Machine-learning estimates.

tetragonal BAsO4 [I-4] by ML-r²SCAN+rVV10 → valence-band hole effective mass 4.3 m_0
tetragonal Cs3RaH7 [P4/mbm] by ML-DFT-r2SCAN → valence-band hole effective mass 0.77 m_0
monoclinic Ba9Be7GeAs30Ir14 [P21] by ML-DFT-r2SCAN → valence-band hole effective mass 1.02 m_0
Al4SnSe7 [Pmn21] by ML-r²SCAN+rVV10 → valence-band hole effective mass 2.56 m_0
monoclinic C4H12N14O2 [P21/c] by ML-r²SCAN+rVV10 → valence-band hole effective mass 10.4 m_0
triclinic BaNa2SrSi2Ag2O8 [P-1] by ML-r²SCAN, averaged at 300 K, over all directions → average hole effective mass 3.6 m_0
KSr2Mg2S2F5 [P-1] by ML-r²SCAN+rVV10 → valence-band hole effective mass 1.72 m_0
C14H16N4O2Si [P-1] by ML-r²SCAN+rVV10 → valence-band hole effective mass 8.9 m_0
monoclinic Cs3RbPu4Ag4Se12 [Cc] by ML-r²SCAN+rVV10, averaged at 300 K → average hole effective mass 2.05 m_0
CaFeAlCr3Se8 [P1] by ML-r²SCAN+U → valence-band hole effective mass 5.1 m_0
tetragonal Lu2Al2CuO7 [I-42m] by ML-DFT-r2SCAN → valence-band hole effective mass 3.6 m_0
cubic In2Po2O7 [Fd-3m] by ML-r²SCAN+U → valence-band hole effective mass 2.54 m_0
Sr2YScCu2O7 [Ima2] by ML-DFT-r2SCAN → valence-band hole effective mass 0.56 m_0
tetragonal CdZn3S4 [I-42m] by ML-DFT-r2SCAN → valence-band hole effective mass 0.87 m_0
cubic Cs3BiTe3 [P213] by ML-r²SCAN+rVV10 → valence-band hole effective mass 8.4 m_0
Y3TiO6 [Cmc21] by ML-r²SCAN+U → valence-band hole effective mass 17.1 m_0
triclinic CsPbNbS5 [P-1] by ML-r²SCAN+rVV10 → valence-band hole effective mass 1.61 m_0
tetragonal Ba11Sr4CdO16 [I4/mmm] by ML-DFT-r2SCAN → valence-band hole effective mass 1.10 m_0
tetragonal CaMg3Zr3O10 [I-42m] by ML-DFT-r2SCAN → valence-band hole effective mass 2.77 m_0
triclinic C15H13Br4NO4 [P-1] by ML-r²SCAN+rVV10 → valence-band hole effective mass 8.9 m_0
AgAlTeS [Cc] by ML-r²SCAN+rVV10 → valence-band hole effective mass 0.84 m_0
K2HfBr6 [I4/mmm] by ML-r²SCAN+rVV10 → valence-band hole effective mass 1.42 m_0
triclinic Na2CuNp2(C2O4)6·4H2O [P-1] by ML-r²SCAN+U → valence-band hole effective mass 18.1 m_0
tetragonal Sr2SnO2S2 [I4/mmm] by ML-r²SCAN+rVV10, averaged at 300 K → average hole effective mass 1.02 m_0
monoclinic Y11Ga20SbO48 [C2] by ML-DFT-r2SCAN → valence-band hole effective mass 9.7 m_0
FrCr(TeO4)2 [R-3] by ML-r²SCAN+U → valence-band hole effective mass 15.3 m_0
cubic Cs2SiCl6 [Fm-3m] by ML-r²SCAN+rVV10 → valence-band hole effective mass 2.83 m_0
triclinic Cs4NaLiZn3As8 [P-1] by ML-r²SCAN+rVV10 → valence-band hole effective mass 1.14 m_0
monoclinic Rb3GeB2Pb3F17 [C2/c] by ML-r²SCAN+U → valence-band hole effective mass 9.4 m_0
monoclinic MnAg2Te3S2N2 [C2] by ML-r²SCAN+rVV10 → valence-band hole effective mass 0.66 m_0
orthorhombic TlPbOF [Pbcm] by ML-r²SCAN+rVV10 → valence-band hole effective mass 1.75 m_0
Ba3SO6 [Cmc21] by ML-DFT-r2SCAN → valence-band hole effective mass 3.3 m_0